# Neural-network predictions for materials that may not exist (not simulated directly)

Calculations on ordered Mg0.5Hg1.5GeS4 [#62] with ML-r²SCAN+rVV10, without spin-orbit coupling, over all directions yield an electron band mass of 0.246 mₑ.

With ML-r2SCAN meta-GGA, we obtain for K2NiF4-type dipotassium tetrafluorozincate an electron band mass of 0.54 mₑ.

Calculations on Na2Lu2TiSe6 [#12] with ML-r2SCAN meta-GGA yield an electron band mass of 1.55 mₑ.

With ML-r2SCAN meta-GGA, we obtain for HgGa2SeTe3 [P1] an electron band mass of 0.137 mₑ.

With ML-r2SCAN meta-GGA, we obtain for NaHP2O6 [#15] an electron band mass of 0.54 mₑ.

With ML-r2SCAN meta-GGA, we obtain for Zn3In2O6 [R3m] an electron band mass of 0.209 mₑ.

Calculations on LuSnO2N [P21] with ML-r2SCAN meta-GGA yield an electron band mass of 0.33 mₑ.

With ML-r2SCAN meta-GGA, we obtain for Ac2H2SeTe [#164] an electron band mass of 0.40 mₑ.

With ML-r2SCAN meta-GGA, we obtain for LiBiMgS4 [#74] an electron band mass of 0.35 mₑ.

With ML-r2SCAN meta-GGA, we obtain for Os3As2S4 [#4] an electron band mass of 0.67 mₑ.

With ML-r²SCAN+rVV10, we obtain for K2CuBr2F2 [#64] an electron band mass of 8.6 mₑ.

Calculations on SrIn2SiO6 [#146] with ML-r2SCAN meta-GGA yield an electron band mass of 0.34 mₑ.

With ML-r²SCAN+U, we obtain for SrCu10O6 [#14] an electron band mass of 1.60 mₑ.

Calculations on NaZnAlF6 [#163] with ML-r2SCAN meta-GGA yield an electron band mass of 0.59 mₑ.

With ML-r2SCAN meta-GGA, we obtain for YIn2O4Br [#123] an electron band mass of 0.29 mₑ.

With ML-r²SCAN+rVV10, we obtain for NaYMgCl6 [#163] an electron band mass of 3.8 mₑ.

Calculations on C18H26N2Se2Sn [C2] with ML-r²SCAN+rVV10 yield an electron band mass of 4.0 mₑ.

Calculations on SrTm2S4 [#62] with ML-r2SCAN meta-GGA yield an electron band mass of 0.52 mₑ.

With ML-r²SCAN+rVV10, we obtain for Cs4GeBr6 [#167] an electron band mass of 1.96 mₑ.

Calculations on TlCuUS3 [#63] with ML-r2SCAN meta-GGA yield an electron band mass of 3.5 mₑ.

With ML-r2SCAN meta-GGA, we obtain for PdPtS2 [#53] an electron band mass of 0.73 mₑ.

Calculations on KSF3 [P1] with ML-r²SCAN+rVV10 yield an electron band mass of 3.0 mₑ.

With ML-r²SCAN+rVV10, we obtain for C18H17N3 [#11] an electron band mass of 5.0 mₑ.

With ML-r2SCAN meta-GGA, we obtain for CaNb2O6 (calcium metaniobate) [#147] an electron band mass of 5.2 mₑ.